Machine-learning estimates for real and hypothetical materials (not first-principles results).

Calculations on TaMn3Os3Pd6 (Pmm2) with ML-DFT (r2SCAN) yield an interband ε2 (1.25 eV) of 44.2. Calculations on thulium platinum silicide (TmPt2Si2) (I4/mmm, No. 139) with ML-DFT (r2SCAN) yield an interband ε2 (1.25 eV) of 22.0. With ML-DFT (r2SCAN), we obtain for intermetallic Al2Zn5 (Pmmn, No. 59) an interband ε2 (1.25 eV) of 57.1. Calculations on Sn2Co3Cr2UGe (I-4m2, No. 119) with ML-DFT (r2SCAN) yield an interband ε2 (1.25 eV) of 24.3.